A fitted model's guesses.

Calculations on Al(NO3)2F in P-1 with ML-r2SCAN+rVV10 yield a shear modulus of 17.7 GPa.
With ML-DFT-r2SCAN, we obtain for a neutral vacant Co site (VCo) in Co$_5$Ga$_4$ intermetallic in I4/mmm, tetragonal (Co-rich chemical potentials) a formation energy of 0.28 eV.
Calculations on KLaMo$_2$O$_8$ (potassium lanthanum molybdenum oxide) in P$\bar{3}$m1, trigonal with ML-DFT-r2SCAN yield an estimated band gap of 4.62 eV.
Calculations on Zr on Y's site in YTaO4 in C2/c with ML-r2SCAN with HSE06 band edges (remark: further charges may be stable) yield a transition level above valence band (+1/0) of 4.84 eV.
Calculations on the interface between YIn and InAlAs$_2$(001) with ML-DFT-r2SCAN yield an interface energy of -0.77 J/m².
Calculations on Ag2GeS3 in Cmc21 with ML-DFT-r2SCAN yield an electronic permittivity of 7.14.
With ML-DFT-HSE06, we obtain for GaGeAs$_2$ in Cm, monoclinic a formation energy of -0.18 eV/atom.
Calculations on melt-quenched amorphous Si$_{0.88}$Al$_{0.12}$O$_{1.459}$N$_{0.32}$ with ML-r2SCAN+rVV10 (remark: a learned potential made the glass) yield a formation energy of -2.57 eV/atom.
With ML-r2SCAN+rVV10 with HSE06 band edges, we obtain for Ni substituting for Mg (NiMg) in ordered Mg$_{0.75}$Zn$_{0.25}$Se in P$\bar{4}$3m, cubic (remark: further charges may be stable) a transition level above valence band (0/-1) of 2.59 eV.
With ML-r2SCAN+rVV10, we obtain for a cubic PbS(111)/cubic Fe(100) junction (remark: this method failed a lab check) a work of separation of 1.61 J/m².
Calculations on the (2$\bar{1}$$\bar{1}$3) surface plane of AlNbO$_3$ (aluminum niobium oxide) in R$\bar{3}$, rhombohedral with ML-DFT-r2SCAN yield a surface energy of 1.54 J/m2.
Calculations on a vacant O site (VO) in C$_{11}$H$_{16}$N$_2$O$_3$ in P$\bar{1}$, triclinic with ML-r2SCAN with HSE06 band edges (remark: further charges may be stable) yield a transition level above valence band (+1/0) of 0.68 eV.
With ML-HSE06 + SOC, we obtain for the junction between In$_{0.4375}$Al$_{0.375}$Ga$_{0.1875}$As and In$_{0.1875}$Al$_{0.8125}$As$_{0.75}$Sb$_{0.25}$, (001) orientation, at the in-plane lattice constant of InP (remark: this method failed a lab check) an electron barrier from the first layer into the second of 0.52 eV.
With ML-r2SCAN+rVV10, we obtain for the (001) surface plane of gamma-barium metaphosphate (from the bulk band edges) an ionization energy of 8.12 eV.
Calculations on the interface between YRh$_5$ and Si(001), with Pt segregated at the interface with ML-r2SCAN with HSE06 band edges (remark: this method failed a lab check) yield an electron barrier of 0.60 eV.
Calculations on LiScAs$_2$O$_7$ in P2$_1$, monoclinic with ML-DFT-r2SCAN (remark: without LO-TO splitting) yield a highest zone-center phonon frequency of 962 cm-1.
Calculations on Y$_4$BeBr$_5$ (yttrium beryllium bromide) in C2/m, monoclinic with ML-DFT-r2SCAN yield a shear modulus of 18.0 GPa.
With ML-HSE06 + SOC, we obtain for the junction between Si$_{0.03125}$Ge$_{0.875}$Sn$_{0.09375}$ and Sn$_{0.0625}$Ge$_{0.9375}$, (001) orientation, at the in-plane lattice constant of Si$_{0.5}$Ge$_{0.5}$ (remark: this method failed a lab check) an electron barrier from the first layer into the second of 0.01 eV.
Calculations on As$_3$O$_5$F in Pm, monoclinic with ML-r2SCAN+U yield an estimated band gap of 4.01 eV.
Calculations on Cd$_2$SeI$_2$ in I$\bar{4}$m2, tetragonal with ML-DFT-r2SCAN yield a mean electron effective mass of 0.217 m_e.
Calculations on Ca$_4$ScTa$_2$AlO$_{12}$ in C2/c, monoclinic with ML-DFT-r2SCAN yield a static dielectric constant of 30.6.
With ML-r2SCAN+rVV10, we obtain for the (10$\bar{1}$) surface plane of ordered Cs$_{1.5}$Rb$_{0.5}$AuSb in Pm, monoclinic a surface energy of 0.28 J/m2.
Calculations on Bi$_2$FeO$_5$ (bismuth iron oxide) in P2$_1$/c, monoclinic with ML-DFT-r2SCAN yield an estimated band gap of 0.49 eV.
With ML-r2SCAN+rVV10 with HSE06 band edges, we obtain for orthorhombic Ni$_2$Si(100) on cubic BaS(100) (remark: this method failed a lab check) an electron barrier of 0.79 eV.
With ML-DFT-HSE06, we obtain for the (001) surface plane of CaGeF$_4$ in Amm2, orthorhombic (from the bulk band edges) an ionization energy of 7.06 eV.
Calculations on amorphous Ag69Ga31 oxide with ML-DFT-r2SCAN (remark: a learned potential made the glass) yield a static dielectric constant of 15.4.
Calculations on the NbS$_2$/1L-GaTe junction with ML-r2SCAN+rVV10 with HSE06 band edges (remark: this method failed a lab check) yield an electron barrier of 1.80 eV.
Calculations on Cs$_2$TlYI$_6$ (cesium thallium yttrium iodide) in P2$_1$/c, monoclinic with ML-r2SCAN+rVV10 yield a formation energy of -1.55 eV/atom.
Calculations on melt-quenched amorphous Al$_{0.54}$Si$_{0.46}$O$_{0.901}$N$_{0.552}$ with an ML model of a learned potential yield a density of 2.84 g/cm³.
With ML-r2SCAN and r2SCAN+rVV10, we obtain for CuCdBS$_3$ in Cc, monoclinic a static dielectric constant of 9.7.
With ML-HSE06 + SOC, we obtain for the junction between Ga$_{0.8125}$Al$_{0.1875}$P and AlP$_{0.875}$As$_{0.125}$, (001) orientation, at the in-plane lattice constant of AlAs$_{0.1875}$P$_{0.8125}$ (remark: this method failed a lab check) an electron barrier from the first layer into the second of -0.39 eV.
With ML-r2SCAN+rVV10, we obtain for Y$_4$PTe$_3$ in I4/mmm, tetragonal a bulk modulus of 71 GPa.